Neural-network predictions for possibly hypothetical materials (not simulated directly).

We ran ML-DFT (r2SCAN) on the Cu_Zn + Zn_Cu antisite pair in monoclinic GaZn<sub>8</sub>Cu<sub>2</sub> (C2/m, #12) (charge: 0) and found that its swap energy ΔE<sub>swap</sub> for two nearby atoms is -0.13 eV.
When a Ra (110) (Im-3m)/SnO (001) (P4/nmm) Schottky contact is calculated with ML-r2SCAN+rVV10 with HSE06 band edges (remark: this method failed a lab check), the Schottky barrier to the conduction band is -0.28 eV.
When V2NiAs3 (C2/m) is calculated with ML-DFT (r2SCAN), the ħω_p is 1.84 eV.
When rhombohedral SnAgH<sub>4</sub> (R-3, #148) is calculated with ML-DFT (r2SCAN), the effective mass of electrons is 0.44 m0.
When tetragonal Ga<sub>2</sub>S<sub>3</sub> (I4cm, #108) is calculated with ML-r2SCAN, quasi-harmonic to first order, the average linear CTE at 300 K (r2SCAN) is 9.8 10⁻⁶/K.
When NbNi3 on Si(001), with segregated Ga is calculated with ML-r2SCAN with HSE06 band edges (remark: this method failed a lab check), the Schottky barrier to the conduction band is 0.55 eV.
When In0.3125Ga0.6875P/Al0.375Ga0.625As on In0.5625Al0.4375P(001) is calculated with ML-HSE06 + spin-orbit coupling (remark: this method failed a lab check), the valence-band offset (In<sub>0.3125</sub>Ga<sub>0.6875</sub>P minus Al<sub>0.375</sub>Ga<sub>0.625</sub>As) is -0.17 eV.
We ran ML-HSE06 on a learned potential's paths on calcium hopping between interstitial positions in tetragonal Hf<sub>2</sub>Ca<sub>3</sub>O<sub>7</sub> (I4/mmm, #139) (ion charge: 2, path: the easiest) and found that its migration energy is 0.86 eV.